# Estimates from a network trained on simulations for real and hypothetical materials (not calculations)

ML-RPBE run on HfS8Sc6 (No. 225), (331) facet finished: adsorption energy of CO calculated with the RPBE functional = -0.99 eV
ML-HSE06+SOC run on zinc sulfide/Ge1−xCox (x = 0.03125) (substrate: Si0.25Ge0.75(001)) (remark: this method failed a lab check) finished: band offset CBM(Ge0.96875Co0.03125) − CBM(ZnS) = -0.05 eV
ML-r2SCAN meta-GGA run on AcCuSc2 (No. 191) finished: shear modulus = 23.9 GPa
ML-r2SCAN with hybrid band edges run on interface between amorphous Ge0.9La0.1O1.95 and 4H-SiC (remark: a learned potential made the glass; this method failed a lab check) finished: conduction band offset (CBO, barrier for electrons) = 0.09 eV
ML-r2SCAN+rVV10 run on amorphous Bi-Sr-Zr-Ti-O (cation ratio Bi:Sr:Zr:Ti = 60:19:16:5) (remark: a learned potential made the glass) finished: volumetric mass density = 6.98 g/cm3
ML-r2SCAN meta-GGA run on NbPdTi2 (No. 225), (331) facet finished: work function φ = 3.98 eV
ML-r2SCAN meta-GGA run on S4Ta2Tl (No. 59), (111) facet finished: specific surface energy = 0.51 J/m^2
ML-r2SCAN meta-GGA run on Cu2Rb2S4Ti (No. 12) finished: ε∞ (r2SCAN) = 8.2